Learned estimates of DFT results for known or invented materials (not simulated directly):

Within an ML model of a learned potential, amorphous magnesium silicon yttrium oxide (Mg₀.₄₆Si₀.₄₁Y₀.₁₃O₁.₄₇₅) is found to have a density of 3.10 g/cm³.
Within an ML model of the study of a defect (r2SCAN, against HSE06's band edges, with one trapped carrier's self-interaction removed), silicon at the arsenic position (Si_As) in AlZnAsSe (No. 160) (remark: further charges may be stable) is found to have a defect's formation energy in mid-gap, under the growth that favours it of 0.84 eV.